Values estimated by a neural network for real and hypothetical materials

Calculations on the (101) Y3SbP surface (Pnma, #62) with ML-r2SCAN+rVV10 yield an electron work function of 3.34 eV.

Calculations on Mn2VBr6 (C2/m, #12) with ML-HSE06 yield a predicted E_gap of 3.70 eV.

Calculations on BaCuZnAs2 (C2/m) with ML-r2SCAN yield a plasma frequency of 2.79 eV.

With ML-r2SCAN, we obtain for the (001) Hf2Ti6SnO18 surface (Ibam, #72) an ionization energy of 7.54 eV.

Calculations on a Fe3Al2Si3(001)/cubic CdSe(100) heterostructure with ML-r2SCAN+rVV10 with HSE06 band edges yield a ΔE_v (film relative to the substrate) of 1.15 eV.

Calculations on the (102) ZnSiSe3 surface (I-42d, #122) (from the bulk band edges) with ML-HSE06 yield an ionization energy of 6.72 eV.

Calculations on amorphous S66Ta22Sc12 oxynitride with 20% N with an ML model of a learned potential yield a density (d) of 4.14 g/cc.

Calculations on a-Zr0.69K0.27Ta0.04O1.62 with ML-r2SCAN+rVV10 (remark: a learned potential made the glass) yield a mass per unit volume of 4.91 g/cc.

Calculations on Ta3CS3 (P2_1/m, #11) with ML-r2SCAN yield a predicted E_gap of 0.00 eV.

With ML-r2SCAN+rVV10 with HSE06 band edges, we obtain for Pnnm RuAs2(010) on I4/mmm SrO2(001), fit 2 a ΔE_v (film relative to the substrate) of 0.60 eV.

With ML-HSE06 + spin-orbit coupling, we obtain for the AlxGa1−xAs (x = 0.125)/In0.5Ga0.5As0.4375Sb0.5625 interface, pseudomorphic on GaAs0.8125Sb0.1875(001) (remark: this method failed a lab check) a ΔE_v (first layer relative to the second layer) of -0.82 eV.

With ML-r2SCAN+rVV10, we obtain for the (10-1) Ba6Bi2Te3 surface (C2/m, #12) an ionization energy of 3.45 eV.